Machine-learning estimates, not calculations

{"formula": "film of ScAl₃(111) on AlF₃(0001)", "xc": "estimated r2SCAN+rVV10", "remark": "this method failed a lab check: work of separation", "work of separation [J/m²]": 0.61}
{"formula": "film of Ca₂SiO₄(100) on BeS(110)", "xc": "estimated r2SCAN+rVV10", "work of separation [J/m²]": 1.64}